Formula	Symmetry	System	Theory	Remark	Result
TlVWO6	P312	-	ML-r²SCAN+U	-	predicted Eg 1.27 eV
Ba0.5Pb0.5Hf0.25Ti0.75O3/Ba0.5Sr0.5ZrO3 heterojunction grown on BaZrO3(001)	-	-	an ML model of a dielectric-dependent hybrid with spin–orbit coupling	this method failed a lab check	valence-band edge of Ba0.5Pb0.5Hf0.25Ti0.75O3 above that of Ba0.5Sr0.5ZrO3 0.97 eV
BeO (10-10) [P6_3mc]/AlP (110) [F-43m] stack	-	-	ML-r²SCAN+rVV10 with HSE06 band edges	-	valence-band edge of BeO above that of AlP -3.32 eV
Co9S2OF15	Pm	-	ML-r²SCAN+U	-	E_f -1.97 eV atom⁻¹
Ba6AuAs2	C2/m	single Au ↔ Ba site swap, charge: 0	ML-r2SCAN meta-GGA	-	formation energy of a pair of neighbouring anti-site defects 2.24 eV
K0.5Ag0.5Ta0.5Nb0.5O3/KNbO3 heterojunction grown on GdScO3(001)	-	-	an ML model of a dielectric-dependent hybrid with spin–orbit coupling	this method failed a lab check	conduction-band edge of KNbO3 above that of K0.5Ag0.5Ta0.5Nb0.5O3 -0.37 eV
Au2Al2PoSe3	C2	Nd replacing Au	ML-HSE06 hybrid DFT	further charges may be stable; 4f levels left out	(+1/0) CTL above the VBM 1.26 eV
Ba3(AsO4)2	R-3m	La on Ba's site	ML-DD-RSH-CAM	further charges may be stable	(+1/0) CTL above the VBM 6.42 eV
TbCu3As	R-3m	-	ML-r2SCAN meta-GGA	-	bulk elastic modulus 111 GPa
a-Al0.8Zr0.2O1.6 in contact with ML WSe2	-	-	ML-r²SCAN with hybrid band edges	a learned potential made the glass; this method failed a lab check	electron barrier height 1.47 eV
α-NbO(PO4)	-	-	ML-r2SCAN meta-GGA	-	conduction-band effective mass 1.95 m₀
AlInN2 (100) [Pmc2_1] [wurtzite (11-20)]/Y2O3 (110) [Ia-3] stack	-	-	ML-r²SCAN+rVV10 with HSE06 band edges	-	valence-band edge of AlInN2 above that of Y2O3 1.68 eV
CuScS2	P3m1	-	ML-r²SCANh	-	predicted Eg 1.76 eV
BaCaZrTiO6	Imm2	-	ML-r2SCAN meta-GGA	-	r2SCAN high-frequency relative permittivity 4.89
Co3RuSb8	P2/m	-	ML-r2SCAN meta-GGA	-	room-temperature resistivity 32.2 μΩ cm
NiRh4In3	I4/mmm	(213) slab	ML-r2SCAN meta-GGA	-	work function φ 4.44 eV
SrCa3Pd4	P4/mmm	-	ML-r2SCAN meta-GGA	-	E_f -0.61 eV atom⁻¹
melt-quenched amorphous Sb-Ge-Se-Te (29 at.% Ge, 23 at.% Se and 18 at.% Te, balance Sb)	-	-	ML-r²SCAN+rVV10	a learned potential made the glass	mass density 5.45 g cm⁻³
P63/mmc Ti(0001) on P-6m2 WC(10-11), fit 3	-	-	ML-r²SCAN+rVV10	this method failed a lab check	work of interfacial separation 5.37 J/m^2
melt-quenched amorphous F-Co-N (38 at.% Co and 21 at.% N, balance F, density 2.652 g/cm³)	-	-	ML-r²SCAN+rVV10	a learned potential made the glass	formation energy E_f -0.85 eV atom⁻¹
CaHfF6	Fm-3m	-	ML-r2SCAN meta-GGA	-	directionally averaged lattice thermal conductivity κl at 300 K for a monoisotopic composition (Peierls–Boltzmann equation, r2SCAN) 2.34 W/mK
VIr/InGaAs2 (001) metal-semiconductor junction	-	-	ML-r²SCAN with HSE06 band edges	this method failed a lab check	electron Schottky barrier -0.03 eV
Si2AuIr	I4/mmm	-	ML-r2SCAN meta-GGA	-	shear modulus μ 57 GPa
Na12OS5	P-62m	-	ML-r²SCAN+rVV10	-	shear modulus μ 21.2 GPa